According to ML-r2SCAN with spin–orbit coupling, triclinic C10Na12LiN7O3 (P-1) has an electronic band gap at the r2SCAN+SOC level of 3.86 eV.

At the ML-DFT-r2SCAN level, orthorhombic Ba2Al5Sn4 (Cmce) shows a stiffness coefficient c11 of 76 GPa.